These calculated values have been blurred a little, so none is exact

Mg migration by the interstitial mechanism in YF3 (Pnma) (orthorhombic, charge +2) was studied in approximate HSE06, where its migration barrier along [0 1 0] equals 1.55 eV.

Within approximate r2SCAN, W_i migration in bixbyite Y2O3 (q=+2, unpaired electrons: 2) is found to have an E_mig for 3D diffusion of 2.2 eV.

Within approximate HSE06, diffusion of the Se_S-V_S complex in bulk 2H-MoS2 (q=0) (remark: At the highest saddle the closed shell isn't the lowest electronic state; If the spin changes on the way, to 2 unpaired electrons, the barrier in r2SCAN could be as low as 2.49 eV; If the spin changes on the way, to 2 unpaired electrons, the barrier in HSE06 could be as low as 2.41 eV) is found to have an Em in the (0 0 1) plane of 2.86 eV.

Within approximate r2SCAN, diffusion of the Pt_Ti-V_Ti complex in rock-salt TiC (remark: The search reached its limit of time before it had tried every likely hop, so a lower path is likelier than usual; In r2SCAN the search met a form with two or more host atoms on other elements' sites, 3.2 eV under the path's top; The C atoms round a vacancy of Ti can bond to each other in many ways, of which a search meets only some) is found to have an E_mig for 3D diffusion of 5.51 eV.

Within approximate HSE06, P_i migration in zircon-type HfSiO4 (q=+5) (remark: r2SCAN's barrier changed by -0.31 eV from the smaller supercell to the larger, so it may not be converged in the cell's size; In r2SCAN a form with the displaced host atom further from the guest, or the host further rearranged, lies up to 0.6 eV below the lowest compact form) is found to have a migration barrier along [0 0 1] of 1.28 eV.

Within approximate HSE06, diffusion of the P_Ge-V_Ge complex in diamond-cubic Ge (q=-1) (remark: At the lowest form or the saddle a carrier is only weakly bound, and spreads over much of the supercell) is found to have an E_mig for 3D diffusion of 1.38 eV.

Within approximate HSE06, diffusion of the As_N-V_N complex in wurtzite AlN (q=+1) is found to have an Em in the (0 0 1) plane of 5.08 eV.

Within approximate HSE06, diffusion of the In_Si-V_Si complex in diamond-cubic Si (q=-1) (remark: In r2SCAN, at the lowest form, the triplet lies only +0.02 eV from the closed shell before it relaxes, and it has a path only in the smaller cell) is found to have an E_mig for 3D diffusion of 1.91 eV.

Co_i migration in polar orthorhombic HfO2 (q=0, unpaired electrons: 1) was studied in approximate r2SCAN, where its migration barrier along [0 0 1] equals 1.61 eV.

Mn migration by the vacancy mechanism in NiSi (Pnma) (orthorhombic, on Ni's site, paired with a vacancy of Ni) was studied in approximate r2SCAN, where its E_mig for 3D diffusion equals 2.35 eV.

Within approximate r2SCAN, Ti_i migration in zinc-blende ZnTe (q=+1, unpaired electrons: 3) is found to have an E_mig for 3D diffusion of 1.08 eV.

Cr_i migration in zinc-blende BN (q=0) was studied in approximate HSE06 (remark: At the highest saddle the closed shell isn't the lowest electronic state), where its E_mig for 3D diffusion equals 4.18 eV.

Within approximate HSE06, Mn_i migration in zircon-type ZrSiO4 (q=+3, unpaired electrons: 4) is found to have a migration barrier along [0 0 1] of 0.78 eV.

Within approximate r2SCAN, Y migration by the vacancy mechanism in GaSb (F-43m) (zinc-blende, on Ga's site, paired with a vacancy of Ga, charge -3) (remark: The lowest form's or the saddle's largest moves, in the smaller cell and then in HSE06, add up to over 0.8 Å, so HSE06's value is less sure) is found to have an E_mig for 3D diffusion of 2.02 eV.

Br_i migration in zinc-blende ZnS (q=+1) was studied in approximate HSE06, where its E_mig for 3D diffusion equals 0.94 eV.

Within approximate r2SCAN, diffusion of the N_O-V_O complex in rock-salt MgO (q=-1) is found to have an E_mig for 3D diffusion of 5.28 eV.

Within approximate r2SCAN, diffusion of the Al_Mo-V_Mo complex in bcc Mo is found to have an E_mig for 3D diffusion of 1.67 eV.

Within approximate HSE06, diffusion of the Be_Y-V_Y complex in rhombohedral YOF (q=-4) (remark: The guest and the vacancy have formal charges of one sign, so they may repel, and be kept together only by the definition; The lowest form's or the saddle's largest moves, in the smaller cell and then in HSE06, add up to over 0.8 Å, so HSE06's value is less sure) is found to have an Em in the (0 0 1) plane of 2.16 eV.

Diffusion of the Ta_Ag-V_Ag complex in fcc Ag was studied in approximate r2SCAN (remark: The lowest form has the vacancy as far from the guest as the definition allows, so they may repel, and be kept together only by the definition), where its E_mig for 3D diffusion equals 1 eV.

Within approximate r2SCAN, W_i migration in rutile TiO2 (q=+6) is found to have an Em in the (0 0 1) plane of 1.75 eV.

Ni_i migration in zinc-blende ZnSe (q=0) was studied in approximate r2SCAN, where its E_mig for 3D diffusion equals 0.27 eV.

Within approximate r2SCAN, Na_i migration in tetragonal ZrO2 (q=+1) (remark: With this defect the whole of the smaller supercell can distort from the tetragonal structure, and fall in r2SCAN by 0.2 eV; The lowest form's or the saddle's largest moves, in the smaller cell and then in HSE06, add up to over 0.8 Å, so HSE06's value is less sure) is found to have an E_mig for 3D diffusion of 2.52 eV.

Within approximate r2SCAN, N migration by the interstitial mechanism in InP (F-43m) (zinc-blende, charge 0, unpaired electrons: 1) (remark: In r2SCAN, at the highest saddle, a mostly filled level lies 0.20 eV above the host's conduction edge, so with that method's gap the defect may not hold this charge there) is found to have an E_mig for 3D diffusion of 1.15 eV.

Sn migration by the interstitial mechanism in InGaZnO4 (P2/m) (ordered crystalline, charge +4) was studied in approximate r2SCAN (remark: In r2SCAN a form with the displaced host atom further from the guest, or the host further rearranged, lies up to 0.9 eV below the lowest compact form), where its migration barrier along [0 1 0] equals 1.4 eV.